Estimates, from a fitted model

Columns: ML-estimated band gap [eV]; ML-estimated formation enthalpy [eV/atom]; ML-estimated modulus of compression [gigapascals]; ML-estimated characteristic Debye temperature [K]
Rb₂BiCl₅: 3.19, -1.65, 14, 153
Ga₂Se₀.₆₈Te₂.₃₂: 1.24, -0.60, 35, 204
Tl₅.₉₂Rb₀.₀₈SeI₄: 1.92, -0.58, 16, 95.6
HoAgSe₂: 1.80, -1.36, 56, 201
LiSm(IO₃)₄: 4.28, -1.03, 37, 249
Sr₄CaSi₂N₆: 2.96, -1.25, 90, 398
CaNd₂CuS₅: 1.92, -1.97, 73, 297
Hf₂Fe₃As₃S₉: 1.04, -0.84, 47, 263
BaTl₂GeS₄: 2.55, -0.98, 28, 168
KTbZnTe₃ (#63): 1.74, -1.22, 23, 163
SiO₁.₉₄Se₀.₀₆: 7.20, -3.08, 41, 538
BaNa₂B₂Sb₂Se₈: 1.98, -0.71, 21, 165
CrSiSe₃: 1.13, -0.63, 42, 262
Cu₃NbS₃.₈₈Se₀.₁₂: 2.56, -0.71, 43, 289
Na₃.₉₉K₀.₀₁MgAs₂Se₆: 2.15, -0.91, 25, 204
Ba₂AlNdTe₅: 1.45, -1.55, 33, 173